Estimates, from a fitted model

Columns: ML-estimated Debye temperature [K]; ML-estimated formation enthalpy [eV/atom]; ML-estimated melting point T_m [K]; ML-estimated bulk modulus B [gigapascals]; ML-estimated volume per atom [Å^3]
GaMo6S8, 290 -0.76 1497 86 18.12
AgGe2P3, 344 -0.06 1014 80 20.4
BaSn3As3, 214 -0.48 1078 41.7 28.3
Na2Cu0.9Ag0.1As, 261 -0.40 971 32.5 21.5
MgMo, 348 0.15 1540 104 17.99
Lu7Te2S2 (Imm2), 209 -1.31 1947 79 24.4
tetragonal Mn1.96Al0.7Rh5B2 (P4/mbm, #127), 382 -0.54 1684 219 12.28
Sm0.4Sr0.6Pd3Si, 254 -0.82 1535 116 17.47
AlInS3, 265 -1.06 1231 36.6 22.9
Yb5Pt3, 162 -0.98 1549 79 24.0
Ca2Cr3(AsO)2, 343 -1.53 1726 79 15.31
orthorhombic RbLiTe (Pnma, #62), 182 -1.22 1047 18.8 32.4
Yb5Ga11Sn8, 217 -0.41 843 56 23.2
hexagonal TbNi2Ir3 (P6/mmm, #191), 308 -0.37 2025 214 15.60
NaMnPS4, 264 -0.86 991 30.7 22.4
Ru2As, 330 -0.17 1643 219 14.13
hexagonal YNi6W6 (P6/mmm, #191), 362 -0.11 1944 242 14.21
TiCP, 691 -0.79 1940 160 12.09
Hf4Pd2O, 184 -1.27 1927 169 16.84
Zr4Cr2O, 302 -0.86 1717 143 17.04
Fe0.86Ni0.14, 426 0.00 1591 147 11.90
PbHBrO4, 192 -0.59 623 28.4 14.90
Nb3.2Pt0.8, 339 -0.32 2131 226 17.34
SrNiAsF, 281 -1.96 1384 71 17.74
BeAg2GeSe4, 217 -0.40 1082 57 22.6
Cd3GaTe2, 162 -0.30 819 36.8 28.5
GeReTe, 242 -0.09 1434 79 20.9
Eu3Cu6MoP8, 303 -0.68 1336 88 17.23
Mg3As1.99O0.01 (P-3m1), 324 -0.77 1644 51 22.6
GeP9RuRh3, 538 -0.59 1531 171 15.23
Cs3Co2Cl9, 143 -1.59 678 13.0 29.2
Nb0.17Mo0.83B2, 771 -0.46 2593 281 8.72